| formula | symmetry | functional | absorption of a small sphere in water (700 to 1350 nm) [μm²/μm³] |
|---|---|---|---|
| Zr2PdRh2Au | P-62c | ML-r2SCAN | 4.40 |